# Approximate values from a learned model for possibly hypothetical materials (not first-principles results)

AlNaGe2C2N4 (#3), temperature: 300 by ML-r²SCAN -> isotropic average of the lattice thermal conductivity tensor at 300 K without isotopic disorder (phonon Boltzmann equation, r2SCAN meta-GGA) 10.1 W/m-K
amorphous Ba45La32Si23 oxide by ML-r²SCAN (remark: a learned potential made the glass) -> static dielectric constant 16.7